Q: What does ML-DFT (r2SCAN) give for Na3Li2BaNbPtAs4 (P1)?
A: The predicted energy gap is 0.69 eV.

Q: What does an ML model of the study of adsorption in HSE06 (starting from r²SCAN's structures) give for the (010) surface of V₃P₃PdWO₁₇ (Imm2)?
A: The H adsorption energy (HSE06) is -1.26 eV.

Q: What does ML-r²SCAN+rVV10 give for Au(001) on Ca-ended CaSnO3(010) (orthorhombic perovskite structure) (remark: this method failed a lab check)?
A: The separation work is 0.85 J m⁻².

Q: What does ML-r²SCAN+rVV10 give for InSn₅Te₇Se₅S₆ (C2/m)?
A: The K0 is 25.9 GPa.